Surrogate-model predictions

Compound, Symmetry, Case, Theory, Result
zinc-blende gallium antimonide, -, "interstitial vanadium diffusion, neutral charge state", ML-DFT (r2SCAN), migration barrier 0.93 eV
HfZrO4, Pc, "Mn interstitial carrying total charge 0, ordered ferroelectric", ML-HSE06, migration barrier 1.91 eV
Y3Al5O12, Ia-3d, "interstitial Sn diffusion, garnet, charge +4", surrogate r2SCAN, hopping barrier for long-range diffusion 1.62 eV
SiC, F-43m, "Bi_C with a neighbouring V_C carrying total charge -1, 3C", ML-estimated r2SCAN, migration barrier 5.41 eV
Y2O3, Ia-3, "Pd interstitial in charge state +4, bixbyite", ML-estimated r2SCAN, activation energy for migration 1.91 eV
Al2O3, R-3c, "chromium migration by the interstitial mechanism, corundum, charge +1", estimated r2SCAN, migration barrier 3.17 eV
HfO2, P21/c, "Ru migration by the interstitial mechanism, monoclinic, charge +2", ML-estimated HSE06, migration barrier 3.86 eV
YOF, R-3m, "tantalum migration by the interstitial mechanism, rhombohedral, charge +1", ML-estimated r2SCAN, energy barrier for diffusion (excluding formation) 1.7 eV